Estimates for ideal, clean interfaces

cubic ZrRu(110)/tetragonal YSi2(103) junction by ML-estimated r2SCAN+rVV10 => work of separation 3.08 J/m²
monoclinic TaAs2(20-1)/hexagonal LaCu2(10-11) junction by ML-estimated r2SCAN+rVV10 => work of separation 2.51 J/m²
tetragonal CrO2(101)/trigonal SrGeTeO6(11-20) junction by ML-estimated r2SCAN+rVV10 (remark: this method failed a lab check: work of separation) => work of separation 2.13 J/m²
trigonal PtS2(0001)/monoclinic V2O5(001) junction by ML-estimated r2SCAN+rVV10 => work of separation 0.26 J/m²
tetragonal ZrAl3(001)/cubic RbF(100) junction by ML-estimated r2SCAN+rVV10 (remark: this method failed a lab check: work of separation) => work of separation 0.56 J/m²
interface between Ce(111) and Mo-terminated MoB2(0001) by ML-estimated r2SCAN+rVV10 (remark: this method has passed no lab check, and failed one on pairs that react) => work of separation 3.36 J/m²
orthorhombic YF3(010)/orthorhombic BaCeO3(001) junction by ML-estimated r2SCAN+rVV10 => work of separation 1.25 J/m²
P-62m CaP(10-10) on Fm-3m MnS(100) by ML-estimated r2SCAN+rVV10 => work of separation 1.09 J/m²
tetragonal CoGa3(001)/cubic MgSe2(110) junction by ML-estimated r2SCAN+rVV10 (remark: this method failed a lab check: work of separation) => work of separation 1.79 J/m²
C2/m TiO(20-1) on F-43m ZnTe(100) by ML-estimated r2SCAN+rVV10 (remark: this method failed a lab check: work of separation) => work of separation 1.26 J/m²
tetragonal CuAu(001)/cubic Fe4N(111) junction by ML-estimated r2SCAN+rVV10 => work of separation 3.58 J/m²
CuPd(110) on VSi2(11−21) (C40 structure) by ML-estimated r2SCAN+rVV10 (remark: this method has passed no lab check, and failed one on pairs that react) => work of separation 3.52 J/m²